# Neural-network predictions for possibly hypothetical materials

compound, space group, functional, Poisson ratio
Ti2Mn2CoMgGe2, "P-4m2, no. 115", ML-r2SCAN, 0.268
Ni4AuZn3, "P4/mmm, no. 123", ML-r2SCAN, 0.351
PdNb8As20, "C2/m, no. 12", ML-r²SCAN+rVV10, 0.239
Ru2PdSi, "P4/mmm, no. 123", ML-r2SCAN, 0.307
HfTaSi, P-62m, ML-r2SCAN, 0.265
Ge10H10Br4MnN2, "P-1, no. 2", ML-r²SCAN+rVV10, 0.276
Zr6RhBi2, P-62m, ML-r2SCAN, 0.278
MgVSi2O7, "C2, no. 5", ML-r²SCAN+U, 0.287
Pt3AgAu2, P-3m1, ML-r2SCAN, 0.386
Zr2ZnIn5, "Pbam, no. 55", ML-r2SCAN, 0.295
InGaSe3, "Cmc2_1, no. 36", ML-r²SCAN+rVV10, 0.297
Sc2SnO, "P6_3/mmc, no. 194", ML-r2SCAN, 0.276
La2RhCuGe2, "P-6m2, no. 187", ML-r2SCAN, 0.356
Y2Pd3Te2, "C2/m, no. 12", ML-r2SCAN, 0.365
Al3As4P3S13, "P-1, no. 2", ML-r²SCAN+rVV10, 0.253
Al8P7N, "F-43m, no. 216", ML-r2SCAN, 0.260
Pt3Ge2, "Ibam, no. 72", ML-r2SCAN, 0.371
Ba2CSb, "P6_3/mmc, no. 194", ML-r2SCAN, 0.296
Ti4C3, "C2/m, no. 12", ML-r2SCAN, 0.216
BaAg2HfF8, Pmmm, ML-r2SCAN, 0.362
Ba2YAlTe5, "Cmc2_1, no. 36", ML-r²SCAN+rVV10, 0.271
Mn3Te, "Pm-3m, no. 221", ML-r2SCAN, 0.273
ScHfPt6, "P4/mmm, no. 123", ML-r2SCAN, 0.303
Al2La5C4, "Fmmm, no. 69", ML-r2SCAN, 0.287
Ba2Mn(PO4)2, "P-1, no. 2", ML-r²SCAN+U, 0.322
Hf2GeSb3, "P-4m2, no. 115", ML-r2SCAN, 0.265
SrPd2SiGa, "I4mm, no. 107", ML-r2SCAN, 0.330
Ti4Al7SbAs2C5, "P-3m1, no. 164", ML-r2SCAN, 0.266
La2Pd2Mg3, "C2/m, no. 12", ML-r2SCAN, 0.315
Ba5Ho8Cu4O21, I4/m, ML-r²SCAN+U, 0.287
LiDyMo2O8, "P2/c, no. 13", ML-r2SCAN, 0.335
Sm4MgSn, "F-43m, no. 216", ML-r2SCAN, 0.279